Surrogate-model predictions

crystal	theory	remark	result
Pm-3m ScPt3(100) on Fm-3m CdF2(111)	surrogate r2SCAN+rVV10	this method failed a lab check: work of separation	work of separation per unit area 1.4 J m⁻²
hexagonal ZnO(10-10)/rhombohedral InF3(01-12) stack	surrogate r2SCAN+rVV10	-	work of separation per unit area 0.87 J m⁻²
hexagonal Hf5Si3(10-10)/CsCl-type HoMg(110) stack	surrogate r2SCAN+rVV10	-	work of separation per unit area 2.94 J m⁻²
cubic LaP(100)/orthorhombic Sb2Se3(100) stack	surrogate r2SCAN+rVV10	-	work of separation per unit area 0.44 J m⁻²
1T-PtTe2(0001)/cubic Laves phase YRh2(110) stack	surrogate r2SCAN+rVV10	-	work of separation per unit area 1.95 J m⁻²
hexagonal Hf5Al3N(10-10)/cubic Li2AgSb(110) stack	surrogate r2SCAN+rVV10	this method failed a lab check: work of separation	work of separation per unit area 1.98 J m⁻²
hexagonal Co(0001)/cubic HfRu(100) stack	surrogate r2SCAN+rVV10	-	work of separation per unit area 4.62 J m⁻²
F-43m GaN(110) on Immm Na2PtO2(001)	surrogate r2SCAN+rVV10	-	work of separation per unit area 1.96 J m⁻²
Mg(0001) on top of ZrO2(210) (polar orthorhombic hafnia structure)	surrogate r2SCAN+rVV10	this method failed a lab check: a work of adhesion's change between two substrates	interface separation energy 1.14 J m⁻²
β-Ta2N(10-10)/trigonal SrMg2N2(10-11) stack	surrogate r2SCAN+rVV10	this method failed a lab check: work of separation	work of separation per unit area 2.46 J m⁻²
cubic LaMg(100)/rhombohedral RbTbSe2(10-14) stack	surrogate r2SCAN+rVV10	this method failed a lab check: work of separation	work of separation per unit area 0.99 J m⁻²
tetragonal MoO2(101)/MgCu2-type HfMo2(110) stack	surrogate r2SCAN+rVV10	-	work of separation per unit area 4.1 J m⁻²
orthorhombic IrSi(010)/cubic LaZn(110) stack	surrogate r2SCAN+rVV10	-	work of separation per unit area 3.08 J m⁻²
I4/mmm Ca4As2O(001) on Fm-3m NaCl(100)	surrogate r2SCAN+rVV10	-	work of separation per unit area 0.36 J m⁻²
bct In(001)/hexagonal Mg(10-11) stack	surrogate r2SCAN+rVV10	-	work of separation per unit area 1.28 J m⁻²
CuZn(110) on TiSi2(111) (C54 structure)	surrogate r2SCAN+rVV10	this method has passed no lab check, and failed one on pairs that react	interface separation energy 2.32 J m⁻²
tetragonal Mo2B(101)/rhombohedral GeTe(11-20) stack	surrogate r2SCAN+rVV10	this method failed a lab check: work of separation	work of separation per unit area 2.67 J m⁻²
Pmmn Cu3Al(100) on Fm-3m Ir(100)	surrogate r2SCAN+rVV10	-	work of separation per unit area 4.88 J m⁻²
orthorhombic AgCuS(100)/hexagonal CdS(10-10) stack	surrogate r2SCAN+rVV10	-	work of separation per unit area 0.68 J m⁻²
monoclinic Pt3Si(11-1)/orthorhombic SrV2O6(001) stack	surrogate r2SCAN+rVV10	this method failed a lab check: work of separation	work of separation per unit area 0.97 J m⁻²
cubic Laves phase PrMg2(110)/cubic YH2(110) stack	surrogate r2SCAN+rVV10	-	work of separation per unit area 1.69 J m⁻²
hexagonal Cr2AlC(0001)/CrB-type NiB(010) stack	surrogate r2SCAN+rVV10	-	work of separation per unit area 4.53 J m⁻²
trigonal Ti3O(10-10)/cubic ScPt(110) stack	surrogate r2SCAN+rVV10	-	work of separation per unit area 2.89 J m⁻²
Pnma TiB(001) on R3m KNO3(11-20)	surrogate r2SCAN+rVV10	this method failed a lab check: work of separation	work of separation per unit area 4.09 J m⁻²
orthorhombic SrSn(001)/cubic YSb(100) stack	surrogate r2SCAN+rVV10	-	work of separation per unit area 0.75 J m⁻²
Cr(110) on top of NbB(010) (CrB structure)	surrogate r2SCAN+rVV10	this method has passed no lab check, and failed one on pairs that react	interface separation energy 4.07 J m⁻²
orthorhombic perovskite YScO3(100)/orthorhombic CaTiO3(100) stack	surrogate r2SCAN+rVV10	-	work of separation per unit area 2.99 J m⁻²
hexagonal Tc(0001)/cubic CoSi2(111) stack	surrogate r2SCAN+rVV10	-	work of separation per unit area 4.18 J m⁻²
cubic SrCl2(111)/B1 NaH(100) stack	surrogate r2SCAN+rVV10	-	work of separation per unit area 0.18 J m⁻²
hexagonal WC(11-20)/rhombohedral RbErO2(0001) stack	surrogate r2SCAN+rVV10	this method failed a lab check: work of separation	work of separation per unit area 0.43 J m⁻²
cubic ZrMo2(110)/H-phase Ti2AlN(0001) stack	surrogate r2SCAN+rVV10	-	work of separation per unit area 4.31 J m⁻²
I41/amd Zr9S2(101) on P4mm BaTiO3(210)	surrogate r2SCAN+rVV10	this method failed a lab check: work of separation	work of separation per unit area 2.53 J m⁻²